Estimates, from a fitted model

Columns: ML-estimated energy gap [eV]; ML-estimated melting point [kelvins]; ML-estimated thermal conductivity [W/(m K)]; ML-estimated static permittivity; ML-estimated formation enthalpy [eV atom⁻¹]
Bi4Cs2HInO9 | 2.8 1050 0.69 25 -1.41
Ca2Sb2Sr [P-3m1, trigonal] | 1.7 1618 3.0 13 -1.17
As2Mg3O8 [Cmce, orthorhombic] | 5.6 1623 5.1 7.1 -2.38
Rb2SnI5.2Cl0.8 | 1.4 678 0.39 9 -1.10
Bi4Ir3LiO12 | 0.57 1310 1.9 30 -1.17
WO2.62F0.38 | 3.4 1529 5.5 57 -2.27
AgZr(PSe3)2 | 1.6 1068 2.1 12 -0.58
Cs0.95Rb0.05GeB3O7 | 5.7 1251 2.8 5.9 -2.49
ZnTe0.9Se0.1 | 2.2 1495 5.8 10 -0.63
F6KRbSn | 7.3 989 1.8 6.1 -2.96
Cs2AgBiI1.34Br4.66 | 2.2 813 0.31 13 -1.20
K0.95Tl0.05Cl | 7.2 952 2.9 5.3 -2.18
Al6Ge3La4Pb3S24 | 2.5 1320 0.73 19 -1.31
AlBr12C16F24LiO4 | 2.9 342 1.3 3.8 -1.22
NiS0.7O0.3 | 0.8 1458 7.9 14 -0.65
Zn0.9Mn0.1In2S4 | 2.5 1345 2.9 13 -0.81